Estimated by a model fitted to DFT

Q: What does ML-estimated hybrid DFT (HSE06) give for interstitial nitrogen adjacent to interstitial beryllium in zinc-blende Si0.5Ge0.5 (No. 216) (modeled as an ordered alloy) (remark: shallow levels aren't counted)?
A: The transition level ε(+1/-1) measured from the VBM is 0.83 eV.

Q: What does ML-estimated hybrid DFT (HSE06) give for Ta migration by the vacancy mechanism in CaF2 (Fm-3m) (fluorite-type, on Ca's site, paired with a vacancy of Ca, charge -2)?
A: The migration barrier is 2.4 eV.

Task: estimate the ML-hybrid DFT (HSE06) result for Fe on Zn's site next to N on O's site in wurtzite ZnO (P63mc).
Answer: binding energy E_b (positive means attraction) for Fe_Zn[+1] + N_O[-1] -> (Fe_Zn–N_O)[0] 1.13 eV

Task: estimate the estimated hybrid DFT (HSE06) result for zirconium-site copper adjacent to silicon-site copper in zircon (ZrSiO4).
Answer: binding energy E_b (positive means attraction) for Cu_Si[-1] + Cu_Zr[-1] -> (Cu_Si–Cu_Zr)[-2] 0.83 eV

Task: estimate the ML-estimated hybrid DFT (HSE06) result for boron-site sodium adjacent to nitrogen-site fluorine in cubic BN.
Answer: binding energy E_b (positive means attraction) for Fermi level in the middle of the gap 4.92 eV

Task: estimate the surrogate hybrid DFT (HSE06) result for indium-site manganese adjacent to gallium-site lithium in InGaZnO4 (No. 10) (modeled as an ordered alloy) (remark: shallow levels aren't counted).
Answer: transition level ε(+1/0) measured from the VBM 0.53 eV

Q: What does ML-predicted hybrid DFT (HSE06) give for hafnium-site niobium adjacent to hafnium-site beryllium in baddeleyite-type HfO2 (remark: shallow levels aren't counted)?
A: The transition level ε(+1/-1) measured from the VBM is 1.19 eV.

Q: What does ML-predicted hybrid DFT (HSE06) give for interstitial Co next to interstitial Fe in zinc-blende CdTe (F-43m) (remark: shallow levels aren't counted)?
A: The transition level ε(+3/+2) measured from the VBM is 0.08 eV.

Task: estimate the ML-predicted hybrid DFT (HSE06) result for a missing indium atom adjacent to gallium-site scandium in CuAu-I ordered In0.5Ga0.5As (No. 115) (modeled as an ordered alloy) (remark: shallow levels aren't counted).
Answer: acceptor ionization energy (0/-1) 0.14 eV

Task: estimate the ML-DFT (r2SCAN) result for antimony interstitial migration in Y3Al5O12 (No. 230) (garnet, q=+3).
Answer: migration barrier 1.39 eV

Task: estimate the surrogate DFT (r2SCAN) result for Fe migration by the vacancy mechanism in In2O3 (Ia-3) (bixbyite, on In's site, paired with a vacancy of In, charge +2).
Answer: migration barrier 2.67 eV

Task: estimate the ML-predicted hybrid DFT (HSE06) result for interstitial manganese adjacent to a missing germanium atom in argutite (GeO2) (remark: shallow levels aren't counted).
Answer: transition level ε(+2/+1) measured from the VBM 0.83 eV

Q: What does estimated hybrid DFT (HSE06) give for nitrogen-site phosphorus adjacent to silicon-site niobium in beta-Si3N4 (No. 176)?
A: The binding energy E_b (positive means attraction) for Fermi level in the middle of the gap is 0.36 eV.

Task: estimate the ML-estimated hybrid DFT (HSE06) result for phosphorus-site fluorine adjacent to indium-site boron in InP.
Answer: binding energy E_b (positive means attraction) for Fermi level in the middle of the gap 0.69 eV

Q: What does surrogate hybrid DFT (HSE06) give for Ta on B's site next to Y on B's site in cubic BAs (F-43m)?
A: The binding energy E_b (positive means attraction) for Ta_B[+1] + Y_B[0] -> (Ta_B–Y_B)[+1] is 0.21 eV.

Task: estimate the ML-hybrid DFT (HSE06) result for a palladium substitutional adjacent to a palladium substitutional in Si (remark: shallow levels aren't counted).
Answer: transition level ε(+1/0) measured from the VBM 0.27 eV

Task: estimate the ML-estimated hybrid DFT (HSE06) result for interstitial copper adjacent to tin-site hafnium in rutile SnO2 (No. 136) (remark: shallow levels aren't counted).
Answer: transition level ε(+3/+2) measured down from the CBM 2.59 eV

Q: What does ML-predicted hybrid DFT (HSE06) give for vacancy-mediated iodine diffusion on the oxygen sublattice in Al2O3 (No. 167) (corundum, q=-1)?
A: The migration barrier is 5.15 eV.

Q: What does surrogate DFT (r2SCAN) give for W migration by the interstitial mechanism in MoS2 (P63/mmc) (bulk 2H, charge +1)?
A: The migration barrier is 1.3 eV.

Task: estimate the surrogate hybrid DFT (HSE06) result for titanium-site magnesium adjacent to titanium-site lanthanum in anatase TiO2 (No. 141) (remark: shallow levels aren't counted).
Answer: transition level ε(-1/-3) measured from the VBM 1.44 eV

Task: estimate the ML-estimated DFT (r2SCAN) result for Si migration by the interstitial mechanism in AlN (P63mc) (wurtzite, charge +2).
Answer: migration barrier 1.34 eV

Q: What does ML-estimated hybrid DFT (HSE06) give for Be on Si's site next to a vacancy of O in alpha-quartz SiO2 (P3221)?
A: The binding energy E_b (positive means attraction) for Fermi level at the valence band maximum is 2.17 eV.

Q: What does ML-hybrid DFT (HSE06) give for interstitial C next to interstitial H in zinc-blende GaAs (F-43m)?
A: The binding energy E_b (positive means attraction) for Fermi level at the conduction band minimum is 1.34 eV.

Q: What does estimated DFT (r2SCAN) give for cobalt interstitial migration in GaP (q=+2)?
A: The migration barrier is 0.72 eV.

Task: estimate the ML-predicted hybrid DFT (HSE06) result for nitrogen-site fluorine adjacent to gallium-site carbon in GaN.
Answer: binding energy E_b (positive means attraction) for neutral pair from neutral constituents 2.12 eV

Q: What does ML-hybrid DFT (HSE06) give for Ti on Ga's site next to Y on Ga's site in β-Ga2O3 (C2/m)?
A: The binding energy E_b (positive means attraction) for Ti_Ga[+1] + Y_Ga[0] -> (Ti_Ga–Y_Ga)[+1] is 0.14 eV.

Task: estimate the estimated DFT (r2SCAN) result for lithium interstitial migration in ZnS (No. 216) (zinc-blende, q=+1).
Answer: migration barrier 0.55 eV

Q: What does estimated hybrid DFT (HSE06) give for Ga on W's site next to Mo on W's site in 2H-WS2 (P63/mmc) (remark: shallow levels aren't counted)?
A: The transition level ε(-2/-3) measured from the VBM is 1.12 eV.

Task: estimate the estimated hybrid DFT (HSE06) result for Al on Ge's site next to In on Ge's site in diamond-cubic Ge (Fd-3m) (remark: shallow levels aren't counted).
Answer: acceptor ionization energy (0/-1) 0.15 eV

Task: estimate the ML-predicted hybrid DFT (HSE06) result for B on C's site next to interstitial Be in 4H-SiC (P63mc).
Answer: binding energy E_b (positive means attraction) for B_C[-1] + Be_i[+2] -> (B_C–Be_i)[+1] 2.05 eV

Q: What does ML-predicted hybrid DFT (HSE06) give for interstitial chlorine adjacent to oxygen-site silicon in cubic Sc2O3 (No. 206)?
A: The binding energy E_b (positive means attraction) for Si_O[-2] + Cl_i[0] -> (Si_O–Cl_i)[-2] is 1.02 eV.

Task: estimate the ML-estimated hybrid DFT (HSE06) result for interstitial chromium adjacent to a nickel substitutional in diamond (C).
Answer: binding energy E_b (positive means attraction) for Ni_C[-1] + Cr_i[+1] -> (Ni_C–Cr_i)[0] 4.48 eV